According to ML-r2SCAN meta-GGA, tetragonal intermetallic AlW5Mo2 (I4/mmm) has an interband ε2 (2 eV) of 29.9.
At the ML-r2SCAN meta-GGA level, Pd5Au2Te (I4/mmm) shows a states at Fermi level with spin-orbit coupling of 0.614 per eV per atom.